Crystal & Space group & Functional & Remark & Estimated VBM–CBM gap [eV] \\
\hline
GaLi$_2$BS$_4$ & #82 & ML-HSE06 & - & 4.1 \\
CdNd$_2$NCl$_5$ & #15 & ML-evGW0 & 4f levels left out & 5.4 \\